Provenance: each value below was estimated by a machine-learned model emulating the named method, and none was calculated or measured. Some random noise has been added.

The table lists the ML-predicted r2SCAN bulk-to-interface segregation energy for the Au_i defect located at the Ge(001)/NiGa boundary (remark: an idealized interface) as about -2.09 eV.
Applied to substitutional Sn on the Si site at the interface between GdSi and SiGe(001) (remark: an idealized interface), ML-predicted r2SCAN gives the solute segregation energy (energy with the dopant at its preferred interface site less that with it in the semiconductor) as -0.8 eV.
Next is an interface between Ca (fcc) and Si(001) containing an extra vanadium atom between lattice sites (remark: an idealized interface), where ML-predicted r2SCAN puts the best-site segregation energy at about -1.8 eV.
The ML-predicted r2SCAN segregation energy for an interface between Al and Si(111) containing Na at an interstitial site (remark: an idealized interface) is -1.7 eV.
With ML-predicted r2SCAN, the segregation energy per dopant atom for the Mo/Ge(110) interface with interstitial Co (remark: an idealized interface) is -3.1 eV.
The dopant segregation energy (positive if the dopant prefers the semiconductor interior to every interface site) for the IrO2 (rutile type)/Si(110) heterointerface hosting one Sc atom in an interstitial position (remark: an idealized interface), according to ML-predicted r2SCAN, is -3.9 eV.
The best-site segregation energy (interface minus semiconductor interior) obtained with ML-predicted r2SCAN for Co at an interstitial site at the junction of TiGe2 and Si(111) (remark: an idealized interface) is -2.05 eV.
The ML-predicted r2SCAN prediction for the best-site segregation energy (interface minus semiconductor interior) of one N atom in an interstitial position at the buried interface of Pt (fcc)-covered Ge(111) (remark: an idealized interface) is -1.85 eV.
Note on the Sb_Si substitutional defect at the interface of WC (WC type) on Si(111) (remark: an idealized interface): interfacial segregation energy (energy at the preferred interface site, taking the semiconductor interior as zero) with ML-predicted r2SCAN is about -0.8 eV.
